compound	space group	system	theory	ionisation energy [eV]
Hf2B2O7	P41212, No. 92	(210) slab, from the bulk band edges	ML-r2SCAN meta-GGA	7.54
K3IrC6N6	Pbcn, No. 60	(100) slab, from the bulk band edges	ML-r2SCAN meta-GGA	6.89
CdPoO3	R-3, No. 148	(21-31) slab, from the bulk band edges	ML-r2SCAN meta-GGA	5.71
Ag2ZrS3	C2/m	(11-1) surface, from the bulk band edges	ML-r2SCAN+rVV10	5.83
Na9CrFe2O9	I-4	(101) surface, from the bulk band edges	ML-HSE06 hybrid DFT	3.71
LuBi2O4I	P4/mmm	(001) surface, from the bulk band edges	ML-r2SCAN meta-GGA	6.76
MgCaTl2Br6	R-3, No. 148	(0001) slab, from the bulk band edges	ML-r2SCAN+rVV10	6.87
AlLiP2S6	Fdd2, No. 43	(130) slab, from the bulk band edges	ML-r2SCAN meta-GGA	6.79
ordered Ge0.9Si0.1	I-4, No. 82	(121) slab, from the bulk band edges	ML-r2SCAN meta-GGA	4.86
Si12H10Cl3N2Sb	P-1, No. 2	(001) slab, from the bulk band edges	ML-r2SCAN+rVV10	5.52
Cs2S (cesium sulfide)	Fm-3m, No. 225	(110) slab, from the bulk band edges	ML-r2SCAN+rVV10	3.18
stannite copper cadmium germanium sulfide	-	(001) slab, from the bulk band edges	ML-HSE06 hybrid DFT	5.49